Surrogate-model predictions

Within ML-predicted r2SCAN+rVV10, Zn(0001) deposited on WSi-terminated W5Si3(110) (remark: this method has passed no lab check, and failed one on pairs that react) is found to have a work of separation of 3.1 J/m².
Within ML-predicted r2SCAN+rVV10, K(110) deposited on ZnAl2O4(001) (remark: this method failed a lab check: a work of adhesion's change between two substrates) is found to have a work of separation of 0.87 J/m².
Within ML-predicted r2SCAN+rVV10, Im-3m Ta(110) on P21/m Ta2Se3(10-1) is found to have a work of separation of 2.07 J/m².
the cubic FeSi(110)/t-ZrO2(100) interface was studied in ML-predicted r2SCAN+rVV10, where its work of separation equals 1.6 J/m².
Within ML-predicted r2SCAN+rVV10, the cubic BeS(111)A/orthorhombic CaH2(001) interface is found to have a work of separation of 1.32 J/m².
P42/mnm TaO2(100) on Cmcm ZrSi(001) was studied in ML-predicted r2SCAN+rVV10, where its work of separation equals 2.12 J/m².
Within ML-predicted r2SCAN+rVV10, the tetragonal TiAl(101)/ε-Cu15Si4(110) interface is found to have a work of separation of 3.33 J/m².
Within ML-predicted r2SCAN+rVV10, the cubic HfB12(100)/CuAu-type NbIr(100) interface is found to have a work of separation of 5.32 J/m².
Within ML-predicted r2SCAN+rVV10, P3121 GeO2(10-11) on I4/mmm Sr4P2O(001) is found to have a work of separation of 1.85 J/m².
Within ML-predicted r2SCAN+rVV10, the face-centered cubic Al(111)/hexagonal BaAg5(0001) interface is found to have a work of separation of 1.88 J/m².
Within ML-predicted r2SCAN+rVV10, the cubic CdTe(111)B/trigonal SrSb2O6(11-20) interface is found to have a work of separation of 0.56 J/m².
the hexagonal NdGa2(0001)/hexagonal Nb3Te4(10-10) interface was studied in ML-predicted r2SCAN+rVV10, where its work of separation equals 1.8 J/m².
the CaF2-type NiSi2(110)/half-Heusler TaRuSb(110) interface was studied in ML-predicted r2SCAN+rVV10 (remark: this method failed a lab check: work of separation), where its work of separation equals 2.68 J/m².
the tetragonal BiOF(001)/cubic GaP(110) interface was studied in ML-predicted r2SCAN+rVV10, where its work of separation equals 0.62 J/m².
the monoclinic TaS3(10-1)/monoclinic Nb2O5(111) interface was studied in ML-predicted r2SCAN+rVV10 (remark: this method failed a lab check: work of separation), where its work of separation equals 0.31 J/m².
the L12 ScRh3(110)/rhombohedral KErTe2(10-14) interface was studied in ML-predicted r2SCAN+rVV10 (remark: this method failed a lab check: work of separation), where its work of separation equals 1.77 J/m².
Within ML-predicted r2SCAN+rVV10, the orthorhombic ZnSiN2(010)/orthorhombic MgTi2O5(110) interface is found to have a work of separation of 2.08 J/m².
Sr(111) on KMgF3(110) (cubic perovskite structure) was studied in ML-predicted r2SCAN+rVV10 (remark: this method failed a lab check: a work of adhesion's change between two substrates), where its work of separation equals 0.54 J/m².
the trigonal ZrS2(0001)/tetragonal Rb2CaH4(001) interface was studied in ML-predicted r2SCAN+rVV10, where its work of separation equals 0.21 J/m².
the cubic TaC(100)/cubic Yb(111) interface was studied in ML-predicted r2SCAN+rVV10, where its work of separation equals 2.24 J/m².
Within ML-predicted r2SCAN+rVV10, the cubic AuZn(100)/cubic PtSn2(110) interface is found to have a work of separation of 1.91 J/m².
Within ML-predicted r2SCAN+rVV10, the monoclinic CoGe(100)/tetragonal Ta2Si(211) interface is found to have a work of separation of 3.86 J/m².
I4/mmm Ca4Sb2O(001) on P212121 Ag2SiO3(001) was studied in ML-predicted r2SCAN+rVV10, where its work of separation equals 1.54 J/m².
Within ML-predicted r2SCAN+rVV10, the cubic FeCo(110)/orthorhombic ScAlN2(110) [wurtzite (10-10)] interface (remark: this method failed a lab check: work of separation) is found to have a work of separation of 2.24 J/m².
Within ML-predicted r2SCAN+rVV10, the WC-type ZrTe(10-10)/orthorhombic CaSnO3(010) interface (remark: this method failed a lab check: work of separation) is found to have a work of separation of 0.45 J/m².
the hexagonal Ta2AlC(0001)/rhombohedral RbLaSe2(11-20) interface was studied in ML-predicted r2SCAN+rVV10 (remark: this method failed a lab check: work of separation), where its work of separation equals 1.5 J/m².
Within ML-predicted r2SCAN+rVV10, the face-centered cubic Pb(100)/hexagonal Pt2Ge(10-11) interface is found to have a work of separation of 2.09 J/m².
P6/mmm NbB2(0001) on Pm-3m NdCd(110) was studied in ML-predicted r2SCAN+rVV10, where its work of separation equals 3.38 J/m².
the hexagonal Ti3Se4(10-10)/orthorhombic Ti9Se2(010) interface was studied in ML-predicted r2SCAN+rVV10, where its work of separation equals 1.63 J/m².
Within ML-predicted r2SCAN+rVV10, the rhombohedral InSe(0001)/tetragonal LaOF(101) interface is found to have a work of separation of 0.38 J/m².
Fm-3m Cu(111) on P-3c1 Mg4Ta2O9(0001) was studied in ML-predicted r2SCAN+rVV10 (remark: this method failed a lab check: work of separation), where its work of separation equals 0.78 J/m².
Within ML-predicted r2SCAN+rVV10, the tetragonal Hf3Ge(110)/tetragonal TiH2(101) interface is found to have a work of separation of 3.21 J/m².